Cu3Sn (001) (Pmmn) on Cu (111) (Fm-3m); ML-r²SCAN+rVV10 (remark: this method failed a lab check); work of separation W_sep: 2.6 J/m2
WS2 (0001) (P63/mmc) on Fe3Al (111) (Fm-3m), lattice match 3; ML-r²SCAN+rVV10 (remark: this method failed a lab check); work of separation W_sep: 1.3 J/m2
Au (111) (Fm-3m) on TeO3 (01-12) (R-3c), lattice match 2; ML-r²SCAN+rVV10 (remark: this method failed a lab check); work of separation W_sep: 1.5 J/m2
Fm-3m ZrC(100) on Fm-3m KCl(100), fit 2; ML-r²SCAN+rVV10 (remark: this method failed a lab check); work of separation W_sep: 0.3 J/m2
Cr2AlC (0001) (P63/mmc) on Ag2SO4 (001) (Fddd); ML-r²SCAN+rVV10 (remark: this method failed a lab check); work of separation W_sep: 2.4 J/m2
Pm-3m ThRh3(110) on Fd-3m La2Hf2O7(110); ML-r²SCAN+rVV10 (remark: this method failed a lab check); work of separation W_sep: 1.4 J/m2
CoAl (100) (Pm-3m) on Au (110) (Fm-3m); ML-r²SCAN+rVV10 (remark: this method failed a lab check); work of separation W_sep: 4.0 J/m2
NiMnSb (100) (F-43m) on AgInTe2 (110) (I-42d); ML-r²SCAN+rVV10 (remark: this method failed a lab check); work of separation W_sep: 1.7 J/m2
Fddd BaAu2P4(001) on R-3m YOF(0001); ML-r²SCAN+rVV10 (remark: this method failed a lab check); work of separation W_sep: 0.3 J/m2
CuAlSe2 (110) (I-42d) on GeSe (001) (Pnma); ML-r²SCAN+rVV10 (remark: this method failed a lab check); work of separation W_sep: 0.4 J/m2
Ti (0001) (P63/mmc) on WSe2 (0001) (P63/mmc); ML-r²SCAN+rVV10 (remark: this method failed a lab check); work of separation W_sep: 1.5 J/m2
P42/mnm CrO2(110) on Pm-3m YZn(110); ML-r²SCAN+rVV10 (remark: this method failed a lab check); work of separation W_sep: 4.5 J/m2
Ru (10-10) (P63/mmc) on As2Se3 (010) (P21/c); ML-r²SCAN+rVV10 (remark: this method failed a lab check); work of separation W_sep: 2.6 J/m2
Bi2Te2Se (0001) (R-3m) on InP (110) (F-43m); ML-r²SCAN+rVV10 (remark: this method failed a lab check); work of separation W_sep: 0.3 J/m2
CaSO4 (001) (Cmcm) on Ge (110) (Fd-3m), lattice match 2; ML-r²SCAN+rVV10 (remark: this method failed a lab check); work of separation W_sep: 0.3 J/m2
Pnma LaLuO3(100) on Cmcm Sr2Ta2O7(010); ML-r²SCAN+rVV10 (remark: this method failed a lab check); work of separation W_sep: 1.2 J/m2